ML-r2SCAN meta-GGA gives NbH2/Si(001), with Ga segregation an interfacial energy of 1.07 J m-2.
ML-r2SCAN meta-GGA predicts that Sb on H-terminated diamond(110) has an interfacial energy of -0.46 J m-2.
ML-r2SCAN meta-GGA gives Zr3Au on Si(001), with segregated Au an interfacial energy of -0.37 J m-2.
ML-r2SCAN meta-GGA gives RhO2/Ge(001) an interfacial energy of -2.06 J m-2.
ML-r2SCAN meta-GGA predicts that Rh/AlGaSb2(001) has an interfacial energy of -1.19 J m-2.
ML-r2SCAN meta-GGA gives K/InGaP2(001) an interfacial energy of -0.20 J m-2.
ML-r2SCAN meta-GGA predicts that Tl/Cd2SeTe(110) has an interfacial energy of 0.18 J m-2.
ML-r2SCAN meta-GGA gives Na/N-terminated diamond(001) an interfacial energy of 2.75 J m-2.